Crystal; Functional; Remark; Young's modulus [GPa]
amorphous Ta2O5–WO3–ZnO (66.7 mol% Ta2O5, 23.3 mol% WO3, 10 mol% ZnO); ML-r2SCAN+rVV10; a learned potential made the glass; 80
amorphous Sc2O3–Al2O3–La2O3 (54 mol% Sc2O3, 28 mol% Al2O3, 18 mol% La2O3); ML-r2SCAN+rVV10; a learned potential made the glass; 121
amorphous Fe50Ta28Sc16Ti6 oxide; ML-r2SCAN+rVV10; a learned potential made the glass; 102
amorphous In27Sn18Si11Se44; ML-r2SCAN+rVV10; a learned potential made the glass; 31.2
amorphous Sb37As16Ge9S38; ML-r2SCAN+rVV10; a learned potential made the glass; 25.0
amorphous Zr66P11Se23; ML-r2SCAN+rVV10; a learned potential made the glass; 105
amorphous Te58Nb30Al12 oxide; ML-r2SCAN+rVV10; a learned potential made the glass; 56
amorphous N65W25O10 at 2.133 g/cm³; ML-r2SCAN+rVV10; a learned potential made the glass; 108
Co76Sc8B16 glass (at.%); ML-r2SCAN meta-GGA; "a learned potential made the glass; the modulus is about 15% above a fully relaxed glass's"; 154
amorphous Cr72Ti28 oxide; ML-r2SCAN+rVV10; a learned potential made the glass; 53
Co76Si24 glass (at.%, 2.172 g/cm3); ML-r2SCAN+rVV10; a learned potential made the glass; 185
Mo32W15Ti14B39 glass (at.%); ML-r2SCAN meta-GGA; "a learned potential made the glass; the modulus is about 15% above a fully relaxed glass's"; 258
amorphous Ga2O3–La2O3–WO3–SiO2 (23.2 mol% Ga2O3, 21.7 mol% La2O3, 37.7 mol% WO3, 17.4 mol% SiO2); ML-r2SCAN+rVV10; a learned potential made the glass; 62
amorphous HfO2–P2O5–La2O3 (85.7 mol% HfO2, 9.1 mol% P2O5, 5.1 mol% La2O3); ML-r2SCAN+rVV10; a learned potential made the glass; 116
amorphous Ge8Te22Se70 (at.%); ML-r2SCAN+rVV10; a learned potential made the glass; 14.4
amorphous B0.59Al0.35Y0.06O0.6N0.6; ML-r2SCAN+rVV10; a learned potential made the glass; 123